| Crystal | Symmetry | Case | Method | Work function φ [eV] |
|---|---|---|---|---|
| Nb1 Pd2 Zr3 | P4/mmm | (112)-oriented surface | ML-DFT-r2SCAN | 3.82 |
| C4 Co1 | Fmmm | (111)-oriented surface | ML-DFT-r2SCAN | 4.56 |
| Mn1 Nb36 Si23 | Fmm2 | (001)-oriented surface | ML-DFT-r2SCAN | 3.91 |
| O4 Ru1 Zn3 | I4/mmm | (110)-oriented surface | ML-DFT-r2SCAN | 4.40 |
| FePd8 | I4/mmm | (301) surface | ML-DFT-r2SCAN | 5.02 |
| Pt1 V1 Zr1 | I4/mmm | (101)-oriented surface | ML-DFT-r2SCAN | 3.53 |
| Rh1 Ru6 V5 | Immm | (150)-oriented surface | ML-DFT-r2SCAN | 4.35 |
| C3 Hf2 Nb1 | P-4m2 | (112)-oriented surface | ML-r2SCAN+rVV10 | 3.64 |
| Co4 Ga3 Hf2 | C2/m | (001)-oriented surface | ML-DFT-r2SCAN | 4.46 |
| Heusler HoAg₂In | - | (210)-oriented surface | ML-DFT-r2SCAN | 3.80 |
| La8 N2 Re3 | C2/m | (100)-oriented surface | ML-DFT-r2SCAN | 2.59 |
| Au4 K1 Y1 | P6/mmm | (11-20)-oriented surface | ML-DFT-r2SCAN | 3.69 |